Task: estimate the ML-r2SCAN+rVV10 result for Li2EuSnP2S8 (I41/acd) (remark: without LO-TO splitting).
Answer: highest Γ-point phonon frequency 593 cm^-1

Q: What does ML-r2SCAN+rVV10 give for the P-3m1 Pr2O2Se (0001)/Pm-3m LaAlO3 (110) interface (remark: this method failed a lab check)?
A: The interfacial work of separation is 1.57 J/m^2.

Task: estimate the ML-DFT-r2SCAN result for Li6Ir2O (P21/c).
Answer: bulk resistivity at room temperature 28.7 μΩ cm

Task: estimate the ML-r2SCAN+rVV10 result for monoclinic Al3BN4 (Cm).
Answer: average lattice thermal conductivity κL at 300 K without isotope scattering (Boltzmann transport equation, r2SCAN) 71 W m-1 K-1

Task: estimate the ML-DFT-r2SCAN result for rhombohedral Ag4BiP10 (R3m).
Answer: plasma frequency 2.26 eV

Q: What does ML-r2SCAN with HSE06 band edges give for C49-TiSi2 on diamond(001) (remark: this method failed a lab check)?
A: The Schottky barrier height for electrons is 3.77 eV.

Q: What does ML-DFT-r2SCAN give for a neutral zinc vacancy (V_Zn) in orthorhombic BaIrZn3 (Imma) (at the Zn-rich extreme)?
A: The formation energy E_f is 1.48 eV.

Task: estimate the ML-DFT-r2SCAN result for tetragonal CuSiNi5IrW (P-42_1m).
Answer: heat of formation -0.17 eV/atom

Q: What does ML-DFT-r2SCAN give for the (110) surface of orthorhombic MoSc2 (Immm)?
A: The vacuum work function is 3.60 eV.

Q: What does ML-r2SCAN+rVV10 give for 2L-IrNiTe4 (remark: this method failed a lab check)?
A: The work of adhesion is 0.747 J/m^2.

Q: What does ML-DFT-r2SCAN give for the (110) surface of monoclinic Al3GaCu4Te2O12 (C2/m) (from the bulk band edges)?
A: The IP is 5.17 eV.

Q: What does an ML model of a dielectric-dependent hybrid with spin–orbit coupling give for the PbZrO3/Sr0.5Pb0.5HfO3 interface grown on BaSn0.5Ge0.5O3(001) (remark: this method failed a lab check)?
A: The valence-band edge of PbZrO3 above that of Sr0.5Pb0.5HfO3 is 0.07 eV.

Q: What does ML-DFT-r2SCAN give for the (010) surface of monoclinic LaMgO3 (P2_1/c) (from the bulk band edges)?
A: The IP is 5.73 eV.

Task: estimate the ML-r2SCAN+rVV10 result for 2L-TiOI (remark: this method failed a lab check).
Answer: work of adhesion 0.254 J/m^2

Q: What does ML-r2SCAN+rVV10 give for Hf(0001) on GaPO4(01−12) (berlinite structure) (remark: this method failed a lab check)?
A: The interfacial work of separation is 2.80 J/m^2.

Q: What does ML-DFT-r2SCAN give for Zr-P-Si metallic glass (16 at.% P and 15 at.% Si, balance Zr) (remark: a learned potential made the glass; the modulus is about 15% above a fully relaxed glass's)?
A: The Young's modulus is 125 GPa.

Task: estimate the ML-DFT-r2SCAN result for amorphous Co45Zr38Ni17 oxide (remark: a learned potential made the glass).
Answer: total dielectric constant (electronic + ionic) 18.1

Task: estimate the ML-DFT-HSE06 result for amorphous Sb57La43 oxide (remark: a learned potential made the glass).
Answer: predicted band gap including tail states 4.16 eV

Task: estimate the ML-DFT-HSE06 result for interstitial H in TiZrO4 (Cmmm) (remark: further charges may be stable).
Answer: charge-state transition level (0/+) referenced to the VBM 3.47 eV

Q: What does ML-DFT-HSE06 give for rhombohedral La6GeBiAsP3 (R-3m)?
A: The predicted energy gap is 0.00 eV.

Q: What does ML-RPBE give for the (110) surface of cubic Nb12Si2SbTe (Pm-3)?
A: The ΔE_O (RPBE) is -2.25 eV.

Q: What does ML-DFT-r2SCAN give for rhombohedral In5GaSiNi3 (R-3m)?
A: The plasma frequency is 5.50 eV.

Q: What does ML-DFT-r2SCAN give for hexagonal La2Pd3Ge (P6_3/mmc)?
A: The heat of formation is -0.86 eV/atom.

Q: What does ML-DFT-r2SCAN give for La2RhPdGa (P21/m)?
A: The heat of formation is -0.82 eV/atom.